rubidium copper oxide Rb3CuO3 (P21/c, No. 14), at T = 300 K by ML-r2SCAN+U → 4ph percentage of the scattering rate of heat-carrying modes 12.7
RhI2 (P21/m) by ML-r2SCAN+rVV10 → estimated volume deformation potential of the minimum direct band gap 0.85 eV
BaRu2O3Te6 (Cm, No. 8) by ML-r2SCAN shifted to the HSE06 gap → direct-transition absorption onset at α = 1 × 10⁴ cm⁻¹ 1.33 eV
nickel beryllium nitride Ni6Be2N (P4/mmm, No. 123) by ML-r2SCAN → T_Debye 536 K
vanadium gold beryllium antimonide VAu5BeSb3 (P4/mmm, No. 123) by ML-r2SCAN → T_Debye 170 K
KSrTaTcO6 (Cmmm, No. 65) by ML-r2SCAN → non-SOC r2SCAN band gap 1.12 eV
strontium gold antimonide SrAuSb (P63/mmc, No. 194) by ML-r2SCAN+rVV10 → Debye velocity 2.21 km s⁻¹
Sb4NiTe7 (P-3m1) by ML-r2SCAN+rVV10 → interband ε2 averaged over 800–2500 nm 43.6